Crystal; Space group; System; Theory; Remark; Result
Pt2Co2O7; Fd-3m; -; ML-r2SCAN+U; -; bulk modulus K 194 GPa
Na2HgO2(001)/CaF2(111), fit 2; -; -; ML-r2SCAN+rVV10 with HSE06 band edges; -; valence-band edge of the film above that of the substrate 4.70 eV
Al2CS; C222; -; ML-r2SCAN+rVV10; -; electron band mass 0.33 m_0
melt-quenched amorphous iron-cobalt-tantalum-boron (65 at.% Fe, 17 at.% Co, 7 at.% Ta and 11 at.% B); -; -; ML-r²SCAN; a learned potential made the glass; material density 8.72 g cm⁻³
Sn2Cu2Ba(112) slab; P4/nmm; -; an ML model of the study of adsorption in HSE06 (starting from r2SCAN's structures); -; OH adsorption energy (HSE06) -0.73 eV
Te12CdPbGe4Au6; P-6; -; ML-r²SCAN; -; ΔEf -0.11 eV atom⁻¹
Ca2MgZn; Fm-3m; -; ML-r²SCAN; -; resistivity ρ at 300 K 15.0 uOhm cm
KTl2S3H3; P2_1/m; -; ML-r²SCAN; -; hole effective mass mh* 1.00 m_0
Fe2ScGeC(102) slab; Cmcm; -; ML-r²SCAN; -; CO adsorption energy (r2SCAN) -2.16 eV
Sn2ZnBeAs4; I-4; Y substitutional on Be, in the growth that favours it most; ML-r2SCAN with HSE06 band edges; further charges may be stable; midgap formation energy 2.14 eV
SnMnPO6; P4_2nm; -; ML-r2SCAN+U; -; shear modulus 110 GPa
Sr2NaC6S2; P2_1/m; -; ML-r²SCAN; -; estimated E_gap 0.00 eV
As2Si2S; P-1; -; ML-r2SCAN+rVV10; without LO-TO splitting; ω_max(Γ) 521 cm-1
Ag4TeSe2; P1; -; ML-r2SCAN+rVV10; -; bulk modulus K 43.3 GPa
RhCu6O8; P-1; -; ML-r²SCAN; -; ΔEf -0.72 eV atom⁻¹
glassy Si-Al-Ti-O (cation ratio Si:Al:Ti = 55:36:9); -; -; ML-HSE06; a learned potential made the glass; estimated electronic band gap taking tail states into account 4.55 eV
glassy lanthanum-germanium-sulfur (40 at.% La, 19 at.% Ge and 41 at.% S); -; -; ML-r2SCAN+rVV10; a learned potential made the glass; material density 5.49 g cm⁻³
SnTi2Sb3; Fmm2; -; ML-r²SCAN; -; ΔEf -0.33 eV atom⁻¹
largely disordered LaRu on amorphous SiO2; -; -; ML-r²SCAN; a learned potential made the glass; unrelaxed work of separation 2.59 J/m2
Ni2MgCuBa2F14; P-1; -; ML-r2SCAN+U; -; ΔEf -2.90 eV atom⁻¹
Pb3InZr5(11-20) slab; P6_3/mcm; -; ML-r²SCAN; -; surface energy per unit area 1.40 J/m2
Sr2MnB2O6; C2/m; -; ML-r²SCAN; -; electron band mass 0.62 m_0
Ir3Cu4Zr2Mg2; P4/mmm; -; ML-LDA; -; bulk modulus K 165 GPa
Al0.625Ga0.375As0.8125P0.1875/In0.125Al0.875As0.6875Sb0.3125 on InP(001); -; -; ML-HSE06 + SOC; this method failed a lab check; conduction-band edge of the second layer above that of the first layer 0.28 eV
monolayer PtS2 on Cu(111); -; -; ML-r2SCAN+rVV10; -; unrelaxed work of separation W_sep 1.34 J/m2
Ni(111)/1L-GaSe contact; -; -; ML-r2SCAN+rVV10 with HSE06 band edges; this method failed a lab check; Schottky barrier Φn 0.86 eV
lead zirconium oxide; R-3; H in an interstitial position; an ML model of the study of a defect (r2SCAN+rVV10, against HSE06's band edges); further charges may be stable; E_f(defect) at EF = (EV + EC)/2 for the most favorable chemical potentials 0.96 eV
TiW3C4; R3m; -; ML-r²SCAN; -; bulk modulus K 360 GPa
copper metagermanate; P2_1/c; at 300 K; ML-r²SCAN; -; lattice thermal conductivity κ_pure of isotopically pure material 11.6 W/(m·K)
Co2FeIn2ZnSc2; P3m1; -; ML-r²SCAN; -; ΔEf -0.17 eV atom⁻¹
Ga4Pd3NiY2; P-4m2; -; ML-r²SCAN; -; plasma frequency 4.86 eV
Ga(010) bonded to TiC(110) (rock salt structure); -; -; ML-r2SCAN+rVV10; this method failed a lab check; interface separation energy 3.23 J/m2